* WN on AlN(000-1): ML-r2SCAN interfacial energy γ -0.14 J m⁻²
* zirconium monohydride in contact with cadmium selenide (10-10): ML-r2SCAN interfacial energy γ -0.67 J m⁻²
* HfNi₂Ga in contact with silicon (100), with segregated Pt: ML-r2SCAN interfacial energy γ 0.03 J m⁻²
* LaZn in contact with gallium arsenide (100): ML-r2SCAN interfacial energy γ -1.90 J m⁻²